Learned estimates of DFT results for possibly hypothetical materials (not calculations)

Compound & Space group & System & Functional & Remark & Result \\
\hline
beta-bismuth tetratitanate & - & - & an ML model of an optimally tuned hybrid with spin-orbit coupling & - & estimated bandgap energy 3.65 eV \\
tetragonal O$_{12}$Si$_5$Sn$_2$ & I$\bar{4}$2m & Sn interstitial & ML-r2SCAN with HSE06 band edges & further charges may be stable & (0/+) level relative to the valence band maximum 2.73 eV \\
glassy Al$_{0.52}$Si$_{0.48}$O$_{1.376}$N$_{0.243}$ & - & - & an ML model of a learned potential & - & mass per unit volume 2.67 g cm⁻³ \\
tetragonal CdCuPd$_2$ & I4/mmm & - & ML-r²SCAN & - & formation energy -0.31 eV per atom \\